Surrogate-model predictions

bixbyite In2O3, nearest-neighbor pair of an extra, interstitial manganese atom and hafnium in place of one indium atom | ML-predicted HSE06 (remark: shallow levels aren't counted) | E(+4/+3) − E_VBM: 0.9 eV
zinc-blende InP, 0 state of interstitial Hf atoms | estimated r2SCAN | energy barrier for diffusion (excluding formation): 1.33 eV